Machine-learning estimates, not calculations

Q: What does ML-predicted HSE06 give for the Si_O-Cu_i complex in monoclinic HfO2 (remark: shallow levels aren't counted)?
A: The transition level above valence band (+7/+5) is 1.84 eV.

Task: estimate the ML-estimated HSE06 result for Bi interstitial in charge state +1 in SiC (space group P63mc) (4H).
Answer: kinetic barrier to long-range diffusion 2.56 eV